* Rb₂NbSe₂S in No. 12: ML-r²SCAN and r²SCAN+rVV10 ion-clamped dielectric constant 4.1
* Fr₂NaVCl₆ in No. 12, at 300 K: ML-r²SCAN+U+rVV10 lattice thermal conductivity κl in the absence of isotopic disorder 0.7 W/m·K
* V₃Rh₄Ti₄ in No. 12, (710) surface plane: ML-r²SCAN workfunction 4.3 eV
* crystalline Nb₃Pd gate electrode on a-Al₂O₃: ML-r²SCAN (remark: a learned potential made the glass) unrelaxed work of adhesion 2.8 J m⁻²
* amorphous tantalum-iron-silicon-carbon (32 at.% Ta, 24 at.% Fe, 17 at.% Si and 27 at.% C, ρ = 2.107 g/cm³): ML-r²SCAN (remark: a learned potential made the glass) DC dielectric constant 17
* ZnO(0001̄)–Pt₅Ga₃ interface: ML-r²SCAN interfacial energy σ 1.0 J m⁻²
* Zr in No. 194, Ga as a dilute alloying solute: ML-r²SCAN solution energy E_sol (elemental solute reference) -0.9 eV
* amorphous Ti41Hf25Nb19Zr15 oxide: ML-r²SCAN+rVV10 (remark: a learned potential made the glass) Young's modulus (Y) 122 GPa
* In₇AlP₈ in No. 216, P_Al defect: ML-DD-RSH-CAM (remark: further charges may be stable) (+/0) level relative to the valence band maximum 1.1 eV
* BaFeF₅ in No. 14: ML-r²SCAN+U and HSE06 ion-clamped dielectric constant 2.4
* β-Al₀.₇₅In₀.₅Ga₀.₇₅O₃/β-(Al₀.₆₂₅Ga₀.₃₇₅)₂O₃ heterojunction on a (2̄01) β-Al₀.₅Ga₁.₅O₃ substrate: an ML model of a dielectric-dependent hybrid with spin–orbit coupling (remark: this method failed a lab check) hole barrier from β-Al₀.₇₅In₀.₅Ga₀.₇₅O₃ into β-Al₁.₂₅Ga₀.₇₅O₃ 0.7 eV
* Pt2HfGa in Fm-3m, (111) surface: ML-r²SCAN workfunction 4.9 eV